Estimates for ideal, clean interfaces

At the ML-predicted r2SCAN+rVV10 level, Pnma Cr3C2(100) on P-421c Pd4Se(110) shows a work of separation W_sep of 4.19 J m-2.
According to ML-predicted r2SCAN+rVV10, P-6m2 InSe(0001) on Fm-3m GeTe(110) has a work of separation W_sep of 0.25 J m-2.